Task: estimate the ML-r²SCAN+rVV10 with HSE06 band edges result for the GeO<sub>2</sub>(110) (rutile structure)–Ag(111) interface.
Answer: n-type Schottky barrier 0.35 eV

Task: estimate the ML-r²SCAN+rVV10 with HSE06 band edges result for Re(0001) on PbF2(111) (fluorite structure).
Answer: n-type Schottky barrier 2.32 eV

Task: estimate the ML-r²SCAN+rVV10 with HSE06 band edges result for the GaPO<sub>4</sub>(01−12) (berlinite type)–V(110) interface.
Answer: n-type Schottky barrier 2.31 eV

Task: estimate the ML-r²SCAN+rVV10 with HSE06 band edges result for the Zr-terminated CaZrO<sub>3</sub>(010) (orthorhombic perovskite type)–CuAu(101) interface.
Answer: n-type Schottky barrier 2.53 eV

Q: What does ML-r²SCAN+rVV10 with HSE06 band edges give for the NaCl(001) (rock salt type)–Pb(111) interface?
A: The n-type Schottky barrier is 2.82 eV.

Task: estimate the ML-r²SCAN+rVV10 with HSE06 band edges result for Cr(110) on Ga2O3(100) (β-gallia structure).
Answer: n-type Schottky barrier 0.16 eV

Task: estimate the ML-r²SCAN+rVV10 with HSE06 band edges result for CuAu(101) on BaO-ended BaTiO3(001) (cubic perovskite structure).
Answer: n-type Schottky barrier 2.41 eV

Task: estimate the ML-r²SCAN+rVV10 with HSE06 band edges result for the Li<sub>2</sub>O(111) (antifluorite type)–Pd(001) interface.
Answer: n-type Schottky barrier 4.75 eV

Task: estimate the ML-r²SCAN+rVV10 with HSE06 band edges result for the Nb<sub>2</sub>O<sub>5</sub>(111) (B-type pentoxide type)–Au(111) interface.
Answer: n-type Schottky barrier 0.96 eV

Task: estimate the ML-r²SCAN+rVV10 with HSE06 band edges result for TiAl(101) on MgTiO3(10−14) (ilmenite structure).
Answer: n-type Schottky barrier 0.79 eV

Q: What does ML-r²SCAN+rVV10 with HSE06 band edges give for the SnO<sub>2</sub>(100) (rutile type)–Sn(100) interface?
A: The n-type Schottky barrier is -0.66 eV.

Task: estimate the ML-r²SCAN+rVV10 with HSE06 band edges result for Al(111) on Hf-ended SrHfO3(010) (orthorhombic perovskite structure).
Answer: n-type Schottky barrier 1.73 eV

Q: What does ML-r²SCAN+rVV10 with HSE06 band edges give for CuAu(101) on ZrO2(−111) (baddeleyite structure)?
A: The n-type Schottky barrier is 1.72 eV.

Task: estimate the ML-r²SCAN+rVV10 with HSE06 band edges result for Co(0001) on LaScO3(010) (orthorhombic perovskite structure).
Answer: n-type Schottky barrier 3.00 eV

Task: estimate the ML-r²SCAN+rVV10 with HSE06 band edges result for the MgTiO<sub>3</sub>(10−14) (ilmenite type)–Os(0001) interface.
Answer: n-type Schottky barrier 1.38 eV